Estimated by a model fitted to DFT

We ran surrogate r2SCAN+rVV10 on P63/mmc ZrNi3(0001) on Pnma BaCO3(100) (remark: this method failed a lab check: work of separation) and found that its work of separation per unit area is 0.94 J/m².

When the Ta (110)/C40-type TaSi₂ (101̄1) interface is calculated with surrogate r2SCAN+rVV10 (remark: this method has passed no lab check, and failed one on pairs that react), the interface separation energy is 4.27 J/m².

When Pd₁₃Te₃ (111) on Fe₄N (111) is calculated with surrogate r2SCAN+rVV10, the work of separation per unit area is 3.54 J/m².

When Li (110) on BeO₂H₂ (001) is calculated with surrogate r2SCAN+rVV10 (remark: this method failed a lab check: work of separation), the work of separation per unit area is 0.58 J/m².